compound & symmetry & system & functional & result \\
\hline
Dy2Ge2O7 & P21/c, No. 14 & at 300 K & ML-r²SCAN & lattice contribution to the thermal diffusivity 1.7 mm²/s \\
RbInNpSe3 & Cmcm, No. 63 & - & ML-r²SCAN+rVV10 & heat of formation with spin-orbit effects included -1.3 eV per atom \\
Ba2SrCr6Se8S4 & Cm, No. 8 & - & ML-r²SCAN & θ_Debye 266 K \\
BaMn2Sb2 & I4/mmm, No. 139 & - & ML-r²SCAN & phonon free energy at 1000 K -490 meV per atom \\
C2H3CuP4 & P21/c, No. 14 & - & ML-r²SCAN & non-SOC r2SCAN band gap 1.4 eV \\
UNb14Co & I212121, No. 24 & - & ML-r²SCAN & D(EF) with spin-orbit interaction 1.1 per eV per atom \\
CaSc2HfO6 & R3, No. 146 & - & ML-r²SCAN & E(VB) − E(VB−1) 0.01 eV \\
YZrZn4 & C2/m, No. 12 & - & ML-r²SCAN & imaginary part of the dielectric function at 633 nm 15 \\
Mn3Sn5W2O16F3 & P-1, No. 2 & - & ML-HSE06 & clamped-ion polarisability 49 Å³ per formula unit \\
PbZn2SiN4 & Pmn21 & at 300 K & ML-r²SCAN & phonon thermal conductivity parallel to c 26 W/mK \\
RbPN2 & I-42d, No. 122 & - & ML-r²SCAN+rVV10 & ab-plane effective electron mass 0.8 m0 \\
HfRuGe & I4/mmm & - & ML-r²SCAN & reflectance at 550 nm 50 % \\